# Neural-network predictions for possibly hypothetical materials

[ML-r²SCAN] tetragonal InHg2AgS4(102) slab [I-42m]: predicted gap at face = 0.21 eV
[ML-r2SCAN+U] WO(SO4) [P-1], (112) surface: predicted gap at face = 1.02 eV
[ML-r²SCAN] Ba4Zn6Mo5O25 [P1], (010) surface: predicted gap at face = 3.14 eV
[ML-r²SCAN] rhombohedral Bi2O3(0001) slab [R32]: predicted gap at face = 2.65 eV
[ML-r²SCAN] triclinic RuP3S9(01-1) slab [P-1]: predicted gap at face = 0.50 eV
[ML-r²SCAN] tetragonal Ca4As2O(001) slab [I4/mmm]: predicted gap at face = 1.45 eV
[ML-r²SCAN] tetragonal PtCu4S4(001) slab [I-42m]: predicted gap at face = 0.22 eV
[ML-r²SCAN] tetragonal ScNaH4(001) slab [I4_1/a]: predicted gap at face = 3.31 eV
[ML-r2SCAN+U] orthorhombic Mg2RhO5B(010) slab [Pbam]: predicted gap at face = 1.10 eV
[ML-r2SCAN+rVV10] monoclinic C6H16Ag2Cl4Sb2(110) slab [P2_1/c]: predicted gap at face = 2.91 eV
[ML-r²SCAN] orthorhombic Al4TeOS6(210) slab [Pmn2_1]: predicted gap at face = 0.81 eV
[ML-r²SCAN] AgGaSe2 [I-42d], (110) surface: predicted gap at face = 0.86 eV
[ML-r2SCAN+rVV10] BeGeP2 [I-42d], (110) surface: predicted gap at face = 0.70 eV
[ML-r2SCAN+U] Sr3CaMgCu3O8 [R-3m], (11-26) surface: predicted gap at face = 0.43 eV
[ML-r²SCAN] triclinic ZrBe4N4(133) slab [P-1]: predicted gap at face = 2.21 eV
[ML-r²SCAN] monoclinic CdCa3Si2O8(001) slab [P2_1/c]: predicted gap at face = 3.39 eV
[ML-r2SCAN+rVV10] orthorhombic BaB2Se4(011) slab [Cccm]: predicted gap at face = 1.76 eV
[ML-r²SCAN] tetragonal Ga2Ca3O6(103) slab [I4/mmm]: predicted gap at face = 1.63 eV
[ML-r2SCAN+rVV10] orthorhombic TaAgK2Se4(010) slab [Fddd]: predicted gap at face = 1.94 eV
[ML-r2SCAN+rVV10] rhombohedral LuHgS2(0001) slab [R3m]: predicted gap at face = 0.90 eV
[ML-r²SCAN] cubic Ca2NF(111) slab [Fd-3m]: predicted gap at face = 1.02 eV
[ML-r²SCAN] monoclinic Sc2BaSe4(110) slab [P2/m]: predicted gap at face = 1.17 eV
[ML-r2SCAN+U] orthorhombic CuZrO4(001) slab [Immm]: predicted gap at face = 0.40 eV
[ML-r2SCAN+rVV10] chalcopyrite Ga2SbAs(110) slab: predicted gap at face = 0.68 eV